Values estimated by a neural network for possibly hypothetical materials:

We ran ML-hybrid DFT (HSE06) on a (010) slab of disodium chromate in Pnma, orthorhombic (from the bulk band edges) and found that its valence band maximum below the vacuum level is 7.9 eV.
We ran ML-DFT (r2SCAN) on the (110) surface of MgZn3O4 in I4/mmm (from the bulk band edges) and found that its valence band maximum below the vacuum level is 5.1 eV.
We ran ML-r2SCAN+rVV10 on a (041) slab of Te5Al2As6 in Pbam, orthorhombic (from the bulk band edges) and found that its valence band maximum below the vacuum level is 5.0 eV.
We ran ML-hybrid DFT (HSE06) on a (010) slab of C7H3NO4Pb in P2_1/c, monoclinic (from the bulk band edges) and found that its valence band maximum below the vacuum level is 6.5 eV.
When the (100) surface of Rb5PaO5 in C2/c (from the bulk band edges) is calculated with ML-DFT (r2SCAN), the valence band maximum below the vacuum level is 1.8 eV.
We ran ML-r2SCAN+U on the (02-21) surface of Sr3Fe2O6 in R3 (from the bulk band edges) and found that its valence band maximum below the vacuum level is 4.5 eV.
When a (010) slab of GaCa2O5 in P-1, triclinic (from the bulk band edges) is calculated with ML-DFT (r2SCAN), the valence band maximum below the vacuum level is 5.2 eV.
When a (01-1) slab of Gd3CaO6 in P-1, triclinic (from the bulk band edges) is calculated with ML-DFT (r2SCAN), the valence band maximum below the vacuum level is 5.4 eV.